Estimated by a model fitted to DFT

Al(001) on a W2B(101) substrate | ML-predicted r2SCAN+rVV10 (remark: this method has passed no lab check, and failed one on pairs that react) | work of separation 4.23 J/m²